Machine-learning estimates, not calculations

According to ML-HSE06 hybrid DFT, F on Ge's site next to interstitial O in diamond-cubic Ge [Fd-3m] has a binding energy for F_Ge (q = 0) + Oᵢ (q = 0) ⇌ (F_Ge–Oᵢ) (q = 0) (positive = bound) of 1.14 eV.